formula  space group  theory  Abbe coefficient
Li<sub>2</sub>TlBiCl<sub>6</sub>  C2, no. 5  ML-r2SCAN+rVV10 shifted to the HSE06 gap  21.1
Zn<sub>2</sub>AuInO<sub>4</sub>  P1, no. 1  ML-r2SCAN shifted to the HSE06 gap  12.9
ScGe4Bi7O20  P4/mmm  ML-r2SCAN shifted to the HSE06 gap  23.8
C<sub>9</sub>H<sub>12</sub>Se<sub>4</sub>O<sub>3</sub>  P-1, no. 2  ML-r2SCAN+rVV10 shifted to the HSE06 gap  15.3
Zn<sub>3</sub>BeSe<sub>4</sub>  R3m, no. 160  ML-r2SCAN shifted to the HSE06 gap  14.5
Fr<sub>2</sub>PoBr<sub>6</sub>  Fm-3m, no. 225  ML-r2SCAN+rVV10 shifted to the HSE06 gap  9.8
NaLa<sub>4</sub>AuO<sub>8</sub>  Cmmm, no. 65  ML-r2SCAN shifted to the HSE06 gap  31.5
SrTl2PdO5  P4/mbm  ML-r2SCAN shifted to the HSE06 gap  9.4